# Approximate values from a learned model for known or invented materials

| Compound | Symmetry | Method | Minimum unscreened plasma energy over polarizations [eV] |
|---|---|---|---|
| Ag3Zn2Al2 | P-1 | ML-DFT-r2SCAN | 6.57 |
| Ba2YZn29Ag6 | P4mm | ML-DFT-r2SCAN | 3.44 |
| YScAg2 | P4/mmm | ML-DFT-r2SCAN | 4.44 |
| Ag5InAl2 | Pbam | ML-DFT-r2SCAN | 6.83 |
| TiGa7Cu18Au3 | Immm | ML-DFT-r2SCAN | 3.81 |
| ordered SrGa3.5Al0.5 | P-4m2 | ML-DFT-r2SCAN | 2.16 |
| Y3Te2Se2 | C2/m | ML-r²SCAN+rVV10 | 2.76 |
| Hf3ZrAs2P2 | P3m1 | ML-DFT-r2SCAN | 2.30 |
| Ca2Y3MgCu3 | P321 | ML-DFT-r2SCAN | 2.07 |
| ordered Pu5Ge1.5Si1.5 | P-62m | ML-DFT-r2SCAN | 0.91 |
| Nb2Ni3Cu | P63/mmc | ML-DFT-r2SCAN | 2.89 |
| CeRh2As | Pnma | ML-DFT-r2SCAN | 1.43 |
| LuV6Ga6 | P6/mmm | ML-DFT-r2SCAN | 2.04 |
| Pd2GaSn4 | C2/m | ML-DFT-r2SCAN | 4.24 |
| Mg2Mn2NbIr3 | I-42m | ML-DFT-r2SCAN | 1.91 |
| ZrPdAu | I4mm | ML-DFT-r2SCAN | 4.06 |
| Mg4AsSe3 | Cmmm | ML-DFT-r2SCAN | 1.99 |
| Ta4Ti3Sn4 | C2/m | ML-DFT-r2SCAN | 1.89 |
| Ba2Mn8SiB7 | P42/nmc | ML-DFT-r2SCAN | 1.03 |
| TaNiPtCu | I-4m2 | ML-DFT-r2SCAN | 1.93 |
| LaAl3Ga6Ni5Pt | Imm2 | ML-DFT-r2SCAN | 2.78 |
| ZrCa3 | Pm-3m | ML-DFT-r2SCAN | 1.87 |
| BaIn8Co4Si3SnBi3 | I4mm | ML-DFT-r2SCAN | 1.77 |
| Mg2NiRhP2 | Ibam | ML-DFT-r2SCAN | 2.64 |
| ZrNiRhAl | F-43m | ML-DFT-r2SCAN | 1.68 |
| ScZnInAgPt2 | Pm | ML-DFT-r2SCAN | 4.21 |
| TaIn4Mg | C2/m | ML-DFT-r2SCAN | 3.56 |
| BaAu3In3 | Pmmn | ML-DFT-r2SCAN | 3.52 |
| SrFe3Cu2 | P6/mmm | ML-DFT-r2SCAN | 3.11 |
| MgMn4Si3 | P4/mmm | ML-DFT-r2SCAN | 2.37 |
| YbAu2 | Imma | ML-DFT-r2SCAN | 3.59 |
| SrCd2Ga2 | I4/mmm | ML-DFT-r2SCAN | 5.43 |